# Surrogate-model predictions for materials that may not exist (not calculations)

1. sodium lead iridium iodide (NaPbIrI₆) [P312], 300 K: ML-DFT-r2SCAN coherences' conductivity κ_C as a percentage of total lattice thermal conductivity 15
2. Ba₄GeC₂Sb [P6̄m2]: ML-DFT-r2SCAN DOS at E_F 0.35 per eV per atom